# Predictions of a model fitted to DFT for real and hypothetical materials (not first-principles results)

[ML-DFT-HSE06] Pb2GeSe4 (space group P21/m), (011) surface, from the bulk band edges: VBM depth below vacuum = 5.35 eV
[ML-DFT-HSE06] LiInS2 (space group Fd-3m), (100) surface, from the bulk band edges: VBM depth below vacuum = 6.38 eV
[ML-DFT-HSE06] VO(SbO4) (space group Pnma), (100) surface, from the bulk band edges: VBM depth below vacuum = 9.71 eV
[ML-DFT-HSE06] RbLi6(BO3)2F (space group Pnma), (031) surface, from the bulk band edges: VBM depth below vacuum = 5.91 eV
[ML-DFT-HSE06] Ca3Al2P4 (space group Pnma), (001) surface, from the bulk band edges: VBM depth below vacuum = 4.24 eV
[ML-DFT-r2SCAN] ZnP2 (space group P43212), (110) surface, from the bulk band edges: VBM depth below vacuum = 5.27 eV
[ML-DFT-r2SCAN] Zn2TaN3 (space group C2/c), (110) surface, from the bulk band edges: VBM depth below vacuum = 5.07 eV
[ML-DFT-HSE06] Ba3SmP3 (space group P213), (210) surface, from the bulk band edges (remark: 4f levels left out): VBM depth below vacuum = 3.09 eV
[ML-r2SCAN+U] AlCrO3 (space group R-3), (10-10) surface, from the bulk band edges: VBM depth below vacuum = 6.28 eV
[ML-DFT-HSE06] NaCl (space group Fm-3m), (111) surface, from the bulk band edges: VBM depth below vacuum = 7.70 eV
[ML-DFT-r2SCAN] NaGa3N2Se2 (space group P-4m2), (114) surface, from the bulk band edges: VBM depth below vacuum = 4.95 eV
[ML-DFT-r2SCAN] SrSi(BO3)2 (space group R-3), (10-14) surface, from the bulk band edges: VBM depth below vacuum = 7.25 eV